# Machine-learning estimates for possibly hypothetical materials (not simulated directly)

formula; functional; minimum distance across the interface d_min [Å]
Pm-3m FeCo(110) on P63/mmc Ti2AlC(0001); ML-r2SCAN+rVV10; 2.4
Xe(111)/RbDyO2(0001) interface; ML-r2SCAN+rVV10; 3.8